## Sr2AuSi3 (space group Fddd), (131) surface
an ML model of the study of adsorption in HSE06 (starting from r2SCAN's structures) results
adsorption energy of H by HSE06: -0.59 eV

## terbium mononitride (TbN) (space group P-62m, no. 189), (20-21) surface
ML-RPBE results
adsorption energy of N by RPBE: 0.51 eV

## WMo3N4 (110) surface (space group Cmc2_1, no. 36)
ML-RPBE results
adsorption energy of CO by RPBE: -1.64 eV

## Fe7In (001) surface (space group I4/mmm, no. 139)
ML-RPBE results
adsorption energy of N by RPBE: -0.87 eV

## rubidium zinc phosphate (RbZnPO4) (space group P2_1, no. 4), (201) surface
an ML model of the study of adsorption in HSE06 (starting from r2SCAN's structures) results
adsorption energy of H by HSE06: 0.95 eV

## Hf2Be17 (space group R-3m), (10-11) surface
ML-r2SCAN results
adsorption energy of OH by r2SCAN: -2.29 eV

## YZr3Rh4 (space group R-3m), (10-11) surface
ML-RPBE results
adsorption energy of O by RPBE: -2.10 eV

## ScIrAl5 (001) surface (space group P4/mmm, no. 123)
ML-RPBE results
adsorption energy of C by RPBE: 1.43 eV

## Ir2FeRh2Pt2Hg (001) surface (space group Pmmn, no. 59)
ML-RPBE results
adsorption energy of N by RPBE: 1.82 eV

## Ta5Mo3C (01-12) surface (space group R-3, no. 148)
ML-r2SCAN results
adsorption energy of H by r2SCAN: -1.11 eV

## In2O (space group Pa-3), (111) surface
an ML model of the study of adsorption in HSE06 (starting from r2SCAN+rVV10's structures) results
adsorption energy of O by HSE06: 0.89 eV

## VMn (111) surface (space group Pm-3m, no. 221)
ML-RPBE results
adsorption energy of H by RPBE: -0.63 eV

## Tb2SeS (space group R3m), (0001) surface
an ML model of the study of adsorption in HSE06+D4 (starting from r2SCAN+rVV10's structures) results
adsorption energy of H by HSE06+D4: -1.41 eV

## Sr7Ga9Co6Rh2 (111) surface (space group Cmcm, no. 63)
an ML model of the study of adsorption in HSE06+D4 (starting from r2SCAN+rVV10's structures) results
adsorption energy of H by HSE06+D4: -0.88 eV

## InFeO3 (111) surface (space group Pm-3m, no. 221)
an ML model of the study of adsorption in HSE06+D4 (starting from r2SCAN's structures) results
adsorption energy of CO by HSE06+D4: -0.65 eV

## Ca6Sc2Pd3Pt7Rh2 (001) surface (space group Cm, no. 8)
ML-r2SCAN results
adsorption energy of S by r2SCAN: -2.36 eV

## LaBeSi2 (10-1) surface (space group C2/m, no. 12)
an ML model of the study of adsorption in HSE06+D4 (starting from r2SCAN+rVV10's structures) results
adsorption energy of O by HSE06+D4: -1.74 eV

## Nd15In6Ni10Sn25Pd4 (010) surface (space group P-1, no. 2)
ML-r2SCAN results
adsorption energy of O by r2SCAN: -1.25 eV

## Ti2TaC2 (100) surface (space group C2/c, no. 15)
an ML model of the study of adsorption in HSE06 (starting from r2SCAN's structures) results
adsorption energy of S by HSE06: -3.88 eV

## ScMg6Sn2 (space group C2/m), (001) surface
ML-RPBE results
adsorption energy of Cl by RPBE: -1.72 eV

## Ta6C5 (131) surface (space group C2/m, no. 12)
ML-r2SCAN results
adsorption energy of O by r2SCAN: -1.52 eV

## ScAg3GaBi3 (22-1) surface (space group Cm, no. 8)
an ML model of the study of adsorption in HSE06 (starting from r2SCAN's structures) results
adsorption energy of O by HSE06: -0.63 eV

## CuAgGa2 (11-20) surface (space group R3m, no. 160)
an ML model of the study of adsorption in HSE06+D4 (starting from r2SCAN+rVV10's structures) results
adsorption energy of S by HSE06+D4: -1.00 eV

## Zr5FeZn4 (001) surface (space group P4/mmm, no. 123)
ML-RPBE results
adsorption energy of OH by RPBE: -1.60 eV

## Pd2Sb3 (0001) surface (space group R-3m, no. 166)
ML-r2SCAN results
adsorption energy of O by r2SCAN: 1.16 eV

## BeGeP2 (110) surface (space group I-42d, no. 122)
an ML model of the study of adsorption in HSE06 (starting from r2SCAN's structures) results
adsorption energy of S by HSE06: -0.29 eV

## ErScIn (20-23) surface (space group P6_3/mmc, no. 194)
an ML model of the study of adsorption in HSE06 (starting from r2SCAN's structures) results
adsorption energy of H2O by HSE06: -1.12 eV

## Mg2Zr3Cu (112) surface (space group P4mm, no. 99)
ML-r2SCAN results
adsorption energy of H by r2SCAN: -1.09 eV

## Zr3Ti (space group P-6m2), (11-20) surface
ML-r2SCAN results
adsorption energy of CO by r2SCAN: -3.67 eV

## TaCr2Cu3OsAu12 (113) surface (space group P1, no. 1)
an ML model of the study of adsorption in HSE06 (starting from r2SCAN's structures) results
adsorption energy of H by HSE06: -0.50 eV

## Pt2CoO3 (space group Pmmn), (021) surface
ML-r2SCAN results
adsorption energy of H by r2SCAN: -1.00 eV

## N3Se4 (0001) surface (space group R-3m, no. 166)
ML-RPBE results
adsorption energy of COOH by RPBE: 0.18 eV